Surrogate-model predictions

We ran ML-estimated r2SCAN+rVV10 on I4/mmm tungsten disilicide (001)/Pm-3m TiIr<sub>3</sub>(100) and found that its work of separation W<sub>sep</sub> is 5.37 J/m².